| crystal | space group | functional | predicted E_gap [eV] |
|---|---|---|---|
| Sr3Si6Ni8Pt3W | P-3m1 | ML-r2SCAN | 0.00 |
| UO | Fm-3m | ML-r2SCAN | 0.00 |
| Sr3Ga2Ge4 | P31m | ML-r2SCAN | 0.00 |
| CaLaYSiO6 | P21 | ML-r2SCAN | 5.05 |